Estimates for ideal, clean interfaces

Calculations on orthorhombic RuP2 (010) covered by orthorhombic Bi2GeO5 (110) with ML-r2SCAN+rVV10 yield a work of separation of 1.44 J/m².
With ML-r2SCAN+rVV10, we obtain for TiAl (101)/Ti-terminated TiB2 (0001) (remark: this method has passed no lab check, and failed one on pairs that react) a work of separation of 4.25 J/m².
With ML-r2SCAN+rVV10, we obtain for rhombohedral B13C2 (0001) covered by hexagonal C (0001) a work of separation of 0.76 J/m².
With ML-r2SCAN+rVV10, we obtain for Pbam Ru5Si3(010) on Cmcm KCuO2(110) (remark: this method failed a lab check: work of separation) a work of separation of 1.42 J/m².